Formula & Symmetry & System & Functional & Ionization energy [eV] \\
\hline
CdNb$_{4}$O$_{11}$ & Cmcm, #63 & (010)-oriented surface & ML-r2SCAN & 7.5 \\